Calculated results with some random noise added

Calculations on the aluminum–zirconium complex (AlHf–ZrHf) in HfO$_2$ in Pca2$_1$ with approximate HSE yield a charge-state transition level (0/−1) referenced to the VBM of 0.8 eV.